Machine-learning estimates, not calculations

Compound; Functional; Remark; Work of separation [J/m²]
ZrS2(0001)/Sb2Te2Se(0001) stack; surrogate r2SCAN+rVV10; -; 0.27
Dy(10-11)/MoP(0001) stack; surrogate r2SCAN+rVV10; -; 3.93
Be(0001)/NiGe(101) stack; surrogate r2SCAN+rVV10; -; 3.13
TiRe(110)/hexagonal MoTe2(0001) stack; surrogate r2SCAN+rVV10; this method failed a lab check: work of separation; 2
WC(11-20)/Ca2SnO4(010) stack; surrogate r2SCAN+rVV10; this method failed a lab check: work of separation; 2.59
Pnma MoGe2(001) on P63/mmc Pm(0001); surrogate r2SCAN+rVV10; -; 3
I4/mmm Pa(110) on Pnnm PtGe2(110); surrogate r2SCAN+rVV10; -; 3.05
K3Sb(0001)/YPO4(100) stack; surrogate r2SCAN+rVV10; -; 0.45
BaBiO3(111)/InGaSb2(112) [zincblende (110)] stack; surrogate r2SCAN+rVV10; -; 1.45
IrO2(110) (rutile type)/Mo(110) interface; surrogate r2SCAN+rVV10; this method has passed no lab check, and failed one on pairs that react; 3.98
CoSn(10-10)/Co2FeSi(110) stack; surrogate r2SCAN+rVV10; -; 3.45
ScPd3(110)/TbMg(100) stack; surrogate r2SCAN+rVV10; -; 3.8
ZrN(001) (rock salt type)/AgMg(110) interface; surrogate r2SCAN+rVV10; this method has passed no lab check, and failed one on pairs that react; 1.55
MoB(112) (α-MoB type)/Ce(111) interface; surrogate r2SCAN+rVV10; this method has passed no lab check, and failed one on pairs that react; 3.38
Pt(110)/Al5C3N(0001) stack; surrogate r2SCAN+rVV10; this method failed a lab check: work of separation; 2.93
P4/mbm Hf3Si2(110) on P63/mmc Tm(10-11); surrogate r2SCAN+rVV10; -; 3.32